Machine-learning estimates, not calculations

{"compound": "P4/mmm CuAu(101) on R-3 BiI3(0001)", "method": "estimated r2SCAN+rVV10", "remark": "this method failed a lab check: work of separation", "work of separation [J/m²]": 0.5}
{"compound": "interface between Zr(0001) and Mg-terminated MgB₂(0001) (aluminium diboride structure)", "method": "estimated r2SCAN+rVV10", "remark": "this method has passed no lab check, and failed one on pairs that react", "work of separation [J/m²]": 2.6}
{"compound": "cubic Rh₂P(111)/tetragonal Sn(101) junction", "method": "estimated r2SCAN+rVV10", "work of separation [J/m²]": 2.2}
{"compound": "monoclinic NbAs₂(201̄)/hexagonal Nb₃S₄(112̄0) junction", "method": "estimated r2SCAN+rVV10", "work of separation [J/m²]": 1}
{"compound": "hexagonal Re(101̄1)/cubic Ni₃Si(100) junction", "method": "estimated r2SCAN+rVV10", "work of separation [J/m²]": 6}
{"compound": "cubic Cu₁₅Si₄(100)/cubic BaSe(100) junction", "method": "estimated r2SCAN+rVV10", "remark": "this method failed a lab check: work of separation", "work of separation [J/m²]": 1}
{"compound": "cubic Cu(110)/hexagonal Ru(0001) junction", "method": "estimated r2SCAN+rVV10", "work of separation [J/m²]": 3.6}
{"compound": "tetragonal PrOCl(001)/tetragonal Ba₄As₂O(001) junction", "method": "estimated r2SCAN+rVV10", "work of separation [J/m²]": 0.2}
{"compound": "monoclinic Pd₅B₂(100)/orthorhombic RuB₂(110) junction", "method": "estimated r2SCAN+rVV10", "work of separation [J/m²]": 3.5}
{"compound": "cubic Nb(100)/tetragonal SnO₂(110) junction", "method": "estimated r2SCAN+rVV10", "remark": "this method failed a lab check: work of separation", "work of separation [J/m²]": 3.5}
{"compound": "cubic ZrCoBi(110)/cubic ScPdSb(100) junction", "method": "estimated r2SCAN+rVV10", "work of separation [J/m²]": 1.7}
{"compound": "Pm-3m VRh3(100) on Pm-3m SrHg(100)", "method": "estimated r2SCAN+rVV10", "work of separation [J/m²]": 3.1}
{"compound": "hexagonal Pt₂Ge(112̄1)/orthorhombic ZrPtGe(101) junction", "method": "estimated r2SCAN+rVV10", "work of separation [J/m²]": 3.2}
{"compound": "cubic ZrMo₂(111)/rhombohedral InBO₃(101̄1) junction", "method": "estimated r2SCAN+rVV10", "remark": "this method failed a lab check: work of separation", "work of separation [J/m²]": 2.7}
{"compound": "rhombohedral Ba₃P₂O₈(011̄5)/rhombohedral Ba₃V₂O₈(011̄5) junction", "method": "estimated r2SCAN+rVV10", "work of separation [J/m²]": 1.6}
{"compound": "rhombohedral MoB₂(101̄1)/rhombohedral PtCoO₂(011̄2) junction", "method": "estimated r2SCAN+rVV10", "work of separation [J/m²]": 3.2}